Estimated by a model fitted to DFT

NbAu2(11-20) deposited on BaNiF6(11-20) | ML-predicted r²SCAN+rVV10 (remark: this method failed a lab check: work of separation) | interfacial work of separation: 2.17 J/m2
Fm-3m Ag(110) on Pm-3n Nb3Au(100) | ML-predicted r²SCAN+rVV10 | interfacial work of separation: 2.92 J/m2
Ta(110)/B-terminated Mo2B(001) | ML-predicted r²SCAN+rVV10 (remark: this method has passed no lab check, and failed one on pairs that react) | interfacial work of separation: 5.58 J/m2
LuIr2(100) deposited on Au(111) | ML-predicted r²SCAN+rVV10 | interfacial work of separation: 2.98 J/m2